Estimates from a network trained on simulations for known or invented materials (not calculations):

ML-r2SCANh gives CaGe₂P₂ (space group P4₂mc) an optical dielectric constant of 10.2.
ML-DFT-r2SCAN gives Pt₃Sc₃N₄Cl₄ (space group P4₂/mcm) a shear elastic modulus of 26.4 GPa.
ML-DFT-r2SCAN gives a solid solution of technetium in titanium at a temperature of 600 K a free energy of solute segregation to grain boundaries of -0.44 eV.
ML-DFT-r2SCAN predicts that a largely disordered Zn₃W/a-ZrO₂ gate stack (remark: a learned potential made the glass; this method failed a lab check) has an effective work function of 3.89 eV.
ML-r2SCAN+rVV10 with HSE06 band edges predicts that Pm3̄m SrTiO₃ (110) with a Cmcm SnSe (010) overlayer has a VBM of SnSe relative to SrTiO₃ of 2.87 eV.
ML-DFT-r2SCAN predicts that the Ti-Ir compound TiIr₆ (space group R3̄m) has an enthalpy of formation of -0.37 eV/atom.
ML-DFT-r2SCAN gives a crystalline Hf₃Al/a-Al₂O₃ gate stack, with 2 O/nm² at the interface (remark: a learned potential made the glass) an unrelaxed Wad of 3.24 J/m^2.
ML-DFT-r2SCAN predicts that the Zn-Ir compound ZnIr (space group P4/nmm) has an estimated VBM–CBM gap of 0.00 eV.
ML-r2SCAN+rVV10 with HSE06 band edges gives F4̄3m GaAs (111)B with a Pmmn CrSBr (001) overlayer a VBM of CrSBr relative to GaAs of -1.64 eV.
ML-r2SCAN+rVV10 with HSE06 band edges gives F4̄3m GaAs (110) with a Fm3̄m SrS (100) overlayer, fit 3 a VBM of SrS relative to GaAs of -1.05 eV.
ML-DFT-r2SCAN predicts that the Hf₂Sc₅Ga₄CuSi₂Au₂(101̄0) surface (space group P3m1) has an E_surf of 1.71 J/m^2.
ML-r2SCAN+rVV10 gives amorphous SiC₁.₂₆₅N₀.₆₇₆ (ρ = 2.234 g/cm³) (remark: a learned potential made the glass) a formation energy per atom (E_form) of 0.02 eV/atom.
ML-DFT-r2SCAN gives the CoSi/GaP (001) metal-semiconductor junction an interface energy of 1.81 J/m^2.
ML-DFT-r2SCAN predicts that the (10-13) surface of Ca19P2N10Te (space group P63/mmc) has an E_vac − E_VBM of 2.43 eV.
ML-r2SCAN and r2SCAN+rVV10 predicts that NiFrPS₄ (space group I4/mcm) has an optical dielectric constant of 4.04.
ML-r2SCAN and r2SCAN+rVV10 predicts that the potassium magnesium chloride K₂MgCl₄ (space group I4/mmm) has an optical dielectric constant of 2.47.